Rough figures, taken from calculations and perturbed at random.

In the approximate r2SCAN+rVV10 description of PtCoO2 (11-20) on PdSb2 (100), the separation work is 1.44 J/m2.
For reference, the approximate r²SCAN intergranular segregation free energy for Cd dissolved in Ag at 550 K is 0.13 eV.
Property: electron injection barrier; system: P6/mmm TaB2(10-11) on R-3m CuAlO2(01-12) (remark: this method failed a lab check: a barrier's change between two metals on one substrate); approximate r2SCAN+rVV10 with HSE06 band edges value: 1.70 eV.
For a film of PtCoO2 on Ge (110) (remark: this method failed its lab check), the approximate r2SCAN with HSE06 band edges hole injection barrier is about 0.16 eV.
Based on approximate r2SCAN+rVV10 with HSE06 band edges, the conduction band step from Bi2Te3 to MoSeS for a MoSeS/Bi2Te3 heterobilayer is estimated at about 0.8 eV.
The table lists the approximate r²SCAN energy of segregation to the interface from within In0.5Al0.5As for Cu as an interstitial at the interface of In0.5Al0.5As on InP(001) (0.72×10¹⁴ per cm²) as about -0.02 eV.
We report the approximate r²SCAN formation energy ΔEf per vacancy for Al migration by the vacancy mechanism in W (Im-3m, bcc, on W's site, paired with a vacancy of W) as 3.9 eV.
The short answer is that the approximate HSE06 3D migration energy barrier Em for diffusion of interstitial nickel in InP (indium phosphide) (net charge 0) is about 0.84 eV.
Entry for N on O's site next to Ti on Hf's site in HfO2 (Pca21): approximate r²SCAN pair binding energy for N_O[-] + Ti_Hf[-] -> (N_O–Ti_Hf)[2-] (energy cost of separating the pair) = 0.02 eV.
Estimated peak energy of the highest guest-atom jump for diffusion of the Si_Ga-Va_Ga complex in GaN (gallium nitride) (doubly negative) (approximate HSE06): 3.10 eV.
